Surrogate-model predictions

| formula | method | remark | work of separation per unit area [J m⁻²] |
|---|---|---|---|
| R-3m RbTmO2(0001) covered by R3m ZrCl2(0001) | estimated r²SCAN+rVV10 | - | 0.17 |
| P63/mmc C(0001) covered by Pm-3m PdCu3(110) | estimated r²SCAN+rVV10 | - | 0.68 |
| Pm-3m SrMnO3(111) covered by P42/mnm IrO2(101) | estimated r²SCAN+rVV10 | this method failed a lab check: work of separation | 2.3 |
| P42/mnm TiO2(100) covered by F-43m ScAuSn(100) | estimated r²SCAN+rVV10 | - | 1.7 |